Machine-learning estimates, not calculations

{"compound": "α-Al2O3", "system": "nearest-neighbor pair of a Fe_i interstitial and a B atom occupying an Al site", "method": "surrogate HSE06", "complex binding energy, B_Al(0) + Fe_i(+1) → B_Al–Fe_i(+1) [eV]": 0.94}
{"compound": "α-quartz SiO2", "system": "0 state of Se_O bound to a nearest-neighbour O vacancy", "method": "surrogate r2SCAN", "activation energy for migration [eV]": 4.46}
{"compound": "2H-MoS2", "system": "interstitial Na atom and Nb substituting for Mo side by side", "method": "ML-HSE06", "binding energy (positive if they attract) (between neutral defects) [eV]": 1.82}
{"compound": "cubic In2O3", "system": "complex of substitutional Ca on the In sublattice and Ti on the In site", "method": "ML-HSE06", "binding energy of the +1 complex [eV]": 0.33}